Estimated by a model fitted to DFT

## nickel monosilicide (111) [Pnma] on CsS(101) [Immm]
ML-predicted r2SCAN+rVV10 results
remark: this method failed a lab check: work of separation
W<sub>sep</sub>: 1.36 J/m²

## Nb<sub>3</sub>Au(100) [Pm-3n] on hafnium oxide (100) [Pca2<sub>1</sub>]
ML-predicted r2SCAN+rVV10 results
remark: this method failed a lab check: work of separation
W<sub>sep</sub>: 2.51 J/m²

## TaRu(110) [P4/mmm] on rhenium(0001) [P6<sub>3</sub>/mmc]
ML-predicted r2SCAN+rVV10 results
W<sub>sep</sub>: 5.35 J/m²

## tungsten carbide (10-10) [P-6m2] on FeAl<sub>6</sub>(001) [Cmcm]
ML-predicted r2SCAN+rVV10 results
W<sub>sep</sub>: 3.53 J/m²

## Fm-3m Xe(110) on P-4m2 AlInAs2(001) [zincblende (100)]
ML-predicted r2SCAN+rVV10 results
W<sub>sep</sub>: 0.17 J/m²

## indium(001) [I4/mmm] on bismuth oxytelluride (101) [I4/mmm]
ML-predicted r2SCAN+rVV10 results
remark: this method failed a lab check: work of separation
W<sub>sep</sub>: 0.66 J/m²

## trinickel silicide (100) [Pm-3m] on titanium trialuminide (112) [I4/mmm]
ML-predicted r2SCAN+rVV10 results
W<sub>sep</sub>: 4.69 J/m²

## CoPt(100) [P4/mmm] on cobalt(0001) [P6<sub>3</sub>/mmc]
ML-predicted r2SCAN+rVV10 results
W<sub>sep</sub>: 4.15 J/m²

## FeNi<sub>3</sub>(100) [Pm-3m] on lanthanum tristannide (100) [Pm-3m]
ML-predicted r2SCAN+rVV10 results
W<sub>sep</sub>: 3.33 J/m²

## tantalum hemicarbide (0001) [P-3m1] on tantalum(111) [Im-3m]
ML-predicted r2SCAN+rVV10 results
W<sub>sep</sub>: 4.6 J/m²

## niobium ditelluride (10-1) [C2/m] on calcium tungstate (001) [I4<sub>1</sub>/a]
ML-predicted r2SCAN+rVV10 results
remark: this method failed a lab check: work of separation
W<sub>sep</sub>: 0.28 J/m²

## Ti<sub>5</sub>Al<sub>2</sub>C<sub>3</sub>(0001) [R-3m] on iridium(100) [Fm-3m]
ML-predicted r2SCAN+rVV10 results
W<sub>sep</sub>: 6.65 J/m²

## Ir<sub>2</sub>Si(100) [Pnma] on vanadium(110) [Im-3m]
ML-predicted r2SCAN+rVV10 results
W<sub>sep</sub>: 5.98 J/m²

## Fddd TiSi2(001) on Fm-3m LaH2(110)
ML-predicted r2SCAN+rVV10 results
W<sub>sep</sub>: 1.83 J/m²

## Ti-terminated pentatitanium trisilicide (10−11)/aluminum(111) interface
ML-predicted r2SCAN+rVV10 results
remark: this method has passed no lab check, and failed one on pairs that react
W<sub>sep</sub>: 2.97 J/m²

## Pnma Cr3C(010) on Pm-3m SrHg(110)
ML-predicted r2SCAN+rVV10 results
W<sub>sep</sub>: 2.6 J/m²

## niobium pentoxide (110)/thallium(0001) interface
ML-predicted r2SCAN+rVV10 results
remark: this method failed a lab check: a work of adhesion's change between two substrates
W<sub>sep</sub>: 0.63 J/m²

## V<sub>3</sub>Sb(110) [Pm-3n] on scandium trialuminide (100) [Pm-3m]
ML-predicted r2SCAN+rVV10 results
W<sub>sep</sub>: 4.18 J/m²

## lithium chloride (110)/antimony(0001) interface
ML-predicted r2SCAN+rVV10 results
remark: this method failed a lab check: a work of adhesion's change between two substrates
W<sub>sep</sub>: 0.24 J/m²

## P4/mmm NbIr(110) on Fm-3m Ag(100)
ML-predicted r2SCAN+rVV10 results
W<sub>sep</sub>: 3.03 J/m²

## PtSn<sub>2</sub>(110) [Fm-3m] on potassium magnesium fluoride (110) [Pm-3m]
ML-predicted r2SCAN+rVV10 results
remark: this method failed a lab check: work of separation
W<sub>sep</sub>: 0.35 J/m²

## VIr<sub>3</sub>(110) [Pm-3m] on neodymium aluminate (10-14) [R-3c]
ML-predicted r2SCAN+rVV10 results
remark: this method failed a lab check: work of separation
W<sub>sep</sub>: 2.34 J/m²

## vanadium pentoxide (001)/vanadium(110) interface
ML-predicted r2SCAN+rVV10 results
remark: this method failed a lab check: a work of adhesion's change between two substrates
W<sub>sep</sub>: 3.83 J/m²

## zirconium(10-11) [P6<sub>3</sub>/mmc] on PtSn(10-11) [P6<sub>3</sub>/mmc]
ML-predicted r2SCAN+rVV10 results
W<sub>sep</sub>: 3.78 J/m²